Learned estimates of DFT results:

ML-r²SCAN+rVV10 run on BaIn2SnO6 (R3), (10-17) surface finished: surface energy = 1.18 J/m2
ML-r2SCAN run on CaTi2Ge2C (P2) finished: predicted bandgap = 0.00 eV
ML-r²SCAN with HSE06 band edges run on NbH2 on GaSb(110) (remark: this method failed a lab check) finished: Schottky barrier height for electrons = 0.25 eV
an ML model of a learned potential run on amorphous Al12.7Si12.7Y12O62.5 finished: dens. = 3.50 g cm⁻³
ML-r²SCAN with hybrid band edges run on amorphous Al0.8Sn0.2O1.6 gate dielectric on 4H-SiC (remark: a learned potential made the glass; this method failed a lab check) finished: electron tunneling barrier = -0.36 eV
an ML model of the study of adsorption in HSE06 (starting from r²SCAN's structures) run on lutetium cobalt copper phosphide (LuCo3CuP) (P6/mmm), (0001) slab finished: ΔE_ads(NH3) at the HSE06 level = -1.12 eV
ML-r2SCAN run on YbVSn (P63mc), V and Sn on each other's sites, charge: 0 finished: formation energy of a close antisite pair = 2.17 eV
ML-r²SCAN with HSE06's shift run on amorphous AgNiTe (atomic ratio Ag:Ni:Te = 15:3:82) (remark: a learned potential made the glass; this method failed a lab check) finished: predicted Tauc gap = 0.37 eV
ML-r²SCAN with HSE06's shift run on amorphous K51Si40Ta9 oxynitride with 62% N (remark: a learned potential made the glass; this method failed a lab check) finished: predicted Tauc gap = 3.48 eV
ML-r2SCAN run on amorphous Zr31.4Ga5.5O47.3N15.8 (remark: a learned potential made the glass) finished: static k value = 25.2
ML-r²SCAN+rVV10 with HSE06 band edges run on Fm-3m ThGe(100) on Pm-3m Ca3PN(100) (remark: this method failed a lab check) finished: Schottky barrier height for electrons = 1.08 eV
ML-rev-vdW-DF2 run on GaSbSe3 (Cmc21) finished: predicted bandgap = 0.65 eV
ML-DD-RSH-CAM run on Mg3Al2Si3O12 (Ia-3d), Be_{Al} (remark: further charges may be stable) finished: ε(0/-) − Ev = 2.75 eV
ML-r2SCAN run on lanthanum manganese silicide (LaMn9Si4) (I4/mcm) finished: bulk modulus B = 91 GPa
ML-r2SCAN run on Ca2(OH)2IBr (Cm) (remark: without LO-TO splitting) finished: top zone-centre optical mode = 3509 cm-1
ML-r2SCAN run on Mn-Pd-V compound Mn4Pd3V (I4/mmm), (101) slab finished: surface energy = 1.83 J/m2
ML-BEEF-vdW, on RPBE's structures run on cerium gallium silicide (Ce3Ga4Si6) (P-3m1), (10-13) slab finished: BEEF-vdW nitrogen adsorption energy E_ads = -0.79 eV
ML-r2SCAN run on Pt13Tl3 (Amm2), (111) surface finished: meta-GGA (r2SCAN) adsorption energy for *H = -0.76 eV
ML-r²SCAN+rVV10 run on Ru(0001) on top of Ti5Si3(10−10) (remark: this method failed a lab check) finished: work of separation = 5.01 J/m2
ML-r²SCAN with hybrid band edges run on amorphous Sb0.6Mg0.4O1.9 gate dielectric on Si (remark: a learned potential made the glass; this method failed a lab check) finished: electron tunneling barrier = -0.44 eV
ML-r²SCAN with HSE06 band edges run on double perovskite La2MgMnO6, O_{i} (remark: further charges may be stable) finished: ε(+/0) − Ev = 0.87 eV
ML-r2SCAN run on anti-La2O3-type Mg3Sb2(0001) surface finished: ionization potential = 3.92 eV
ML-HSE06 run on barium calcium tin oxide (Ba3Ca2Sn4O13) (Cmcm) finished: predicted bandgap = 3.52 eV
an ML model of the study of adsorption in HSE06 (starting from r²SCAN+rVV10's structures) run on ZrCo2SiB (Fmm2), (111) surface finished: HSE06-calculated sulfur adsorption energy ΔE_S = -2.56 eV
ML-r2SCAN run on Li5BPd3F14 (I4/mcm) finished: mh = 11.4 m₀
ML-r²SCAN+U run on Pr3Mn2As3O14(11-20) surface (R-3m), from the bulk band edges (remark: 4f levels left out) finished: ionization potential = 4.39 eV
ML-r2SCAN run on TlTaF6 (Pa-3), (201) surface finished: surface energy = 0.15 J/m2
an ML model of a dielectric-dependent hybrid + spin-orbit coupling run on KTaxNb1−xO3 (x = 0.25)–PbZrxGe1−xO3 (x = 0.25) heterointerface grown on SrTiO3(001) (remark: this method failed a lab check) finished: CBM of PbZr0.25Ge0.75O3 relative to KTa0.25Nb0.75O3 = 0.93 eV
ML-r2SCAN run on LaNbO3(O2) (P21/c), (102) slab finished: ionization potential = 6.27 eV
ML-r2SCAN run on Fe-Cu-Al compound FeCu12Al3 (P4/mmm) finished: E_f = -0.12 eV/atom
ML-PBEsol+U run on Mg7CdIr3RhO16 (P1) finished: static εr = 17.4
ML-r2SCAN run on amorphous W41Ni30P12Al17 (remark: a learned potential made the glass; the modulus is about 15% above a fully relaxed glass's) finished: Young's modulus = 183 GPa